Neural-network predictions for real and hypothetical materials (not simulated directly)

formula; symmetry; method; result
Li4Sn3SiO10; P1; ML-r²SCAN + SOC; r²SCAN energy gap with spin-orbit interaction 3.3 eV
tetragonal W10Cr2N13; P4/mbm; ML-r²SCAN; density of states at the Fermi energy 0.21 per eV per atom